Values estimated by a neural network (not first-principles results):

We ran ML-r2SCAN on ScLuTe2Se2 in C2/c and found that its shear modulus is 23.6 GPa. We ran ML-r2SCAN on Mn3PdSi2 in P-62m and found that its predicted electronic band gap is 0.00 eV. When R-3m B(01-12) on F-43m SiGe(110) is calculated with ML-r2SCAN+rVV10 with HSE06 band edges, the band offset VBM(B) − VBM(SiGe) is -0.24 eV. When Ir2Ca3Ba3N6 in P6_3/m is calculated with ML-r2SCAN, the plasma energy ħω_p is 1.15 eV. When a (0 0 1) slab of U2O2Cl5 in Cmmm is calculated with ML-r2SCAN, the work function Φ is 6.32 eV. We ran ML-r2SCAN on PtAg10CrY3S13 in C2/m and found that its electron effective mass m* is 2.07 mₑ. When Tl2Ca2Ba2SiO11 in P-1 is calculated with ML-r2SCAN and HSE06, the clamped-ion dielectric permittivity ε(∞) is 3.56. We ran ML-r2SCAN with HSE06 band edges on c-BN(001) with an YPt2 overlayer (remark: this method failed a lab check) and found that its Ec − EF at the interface is 3.89 eV. We ran ML-r2SCAN on a (0001) slab of ScCrNb2N2 in P-6m2 and found that its surface energy σ is 2.40 J m⁻². When FeZrGe2 in Pbam is calculated with ML-PBEsol, the bulk resistivity at room temperature is 110 μΩ·cm. We ran ML-r2SCAN on a dilute solid solution of aluminum in bcc Cr and found that its solution energy E_sol (elemental solute reference) is -0.40 eV. When a Ca(111)/Y2O3(110) (bixbyite type) stack is calculated with ML-r2SCAN+rVV10 with HSE06 band edges, the Ec − EF at the interface is 1.09 eV. When O/Ge site exchange in OGe in P6_3mc (charge: 0) is calculated with ML-r2SCAN, the E_f (close antisite pair) is 4.35 eV. We ran ML-r2SCAN on ZrO2 with a Pt3Co metal gate (remark: a learned potential made the glass) and found that its unrelaxed work of separation is 1.64 J m⁻². We ran ML-r2SCAN+rVV10 with HSE06 band edges on the Fm-3m LiH(100)/P-1 Te3SeO8(001) heterointerface and found that its band offset VBM(LiH) − VBM(Te3SeO8) is 2.07 eV. We ran ML-r2SCAN+rVV10 on Te2Se2O3 in P-62c and found that its electron effective mass m* is 0.58 mₑ. When Gd2CaO4 in Fd-3m (at 300 K) is calculated with ML-r2SCAN, the phonon thermal conductivity of the isotopically pure crystal is 12.7 W/m·K. When a-Ge12Hf53Sb26Si9 is calculated with ML-r2SCAN+rVV10 (remark: a learned potential made the glass), the E is 98 GPa. When ZnPt2 in Pnma is calculated with ML-r2SCAN, quasi-harmonic to first order, the r²SCAN orientation-averaged coefficient of linear thermal expansion at 300 K is 11.4 ppm/K. When the Fd-3m ZnAl2O4(110)/R-3 ZnSnF6(01-12) heterointerface is calculated with ML-r2SCAN+rVV10 with HSE06 band edges, the band offset VBM(ZnAl2O4) − VBM(ZnSnF6) is 2.54 eV. When Pt3Bi5Ni2Ba5 in Pnma is calculated with ML-PBEsol, the bulk modulus B is 53 GPa. We ran ML-r2SCAN+rVV10 on Fm-3m GeTe(110) on top of I4/mmm CsAuCl3(112) (remark: this method failed a lab check) and found that its W_sep is 0.55 J m⁻². We ran ML-r2SCAN on SnZn4Cu5 in P4/mmm and found that its ΔHf is -0.01 eV atom⁻¹. We ran ML-r2SCAN on amorphous Co60Nb20Si20 (remark: a learned potential made the glass) and found that its density (d) is 8.08 g cm⁻³. When Li6NaCsSi8O20 in C2 is calculated with ML-r2SCAN+rVV10, the hole effective mass mp* is 12.9 mₑ. We ran ML-PBEsol on Bi4Ag3S5 in P4mm and found that its shear modulus is 16.2 GPa. When SrIrF6 in R-3 is calculated with ML-r2SCAN (remark: without LO-TO splitting), the top zone-centre optical mode is 616 1/cm. We ran ML-r2SCAN, without spin-orbit coupling, over all directions on V4TiS8 in F-43m and found that its electron effective mass m* is 2.61 mₑ. We ran ML-r2SCAN on Na3SbSe4 in P2_1 and found that its r2SCAN-calculated ε_inf is 5.12. We ran ML-HSE06 on a (1 0 0) slab of Ag2SiSe2S in P1 (from the bulk band edges) and found that its ionization potential is 6.02 eV. We ran ML-r2SCAN+rVV10 with HSE06 band edges on a N interstitial in Zn3BaS4 in P2 (in the growth that favours it most) (remark: further charges may be stable) and found that its formation energy with the Fermi level at midgap is 3.36 eV. When Pt4Ru2Fe3Al9 in Pm is calculated with ML-r2SCAN, the shear modulus is 86 GPa.